Pt8In2Al in P4/mmm
functional: ML-DFT-r2SCAN
interband ε_2 at 3 eV: 12.2

orthorhombic W3V2InB4 in Amm2
functional: ML-DFT-r2SCAN
interband ε_2 at 3 eV: 17.3

CuTi2Se4 in C2/m
functional: ML-DFT-r2SCAN
interband ε_2 at 3 eV: 8.1

tetragonal In3Au12Ti in P4/mmm
functional: ML-DFT-r2SCAN
interband ε_2 at 3 eV: 11.7

La6Sb2PTe3 in C2/m
functional: ML-r2SCAN+rVV10
interband ε_2 at 3 eV: 7.49

orthorhombic MgMo in Imma
functional: ML-DFT-r2SCAN
interband ε_2 at 3 eV: 22.1

cubic Ag8Cu12In5As20 in P-43m
functional: ML-DFT-r2SCAN
interband ε_2 at 3 eV: 11.8

ZrCoFeZn in F-43m
functional: ML-DFT-r2SCAN
interband ε_2 at 3 eV: 14.8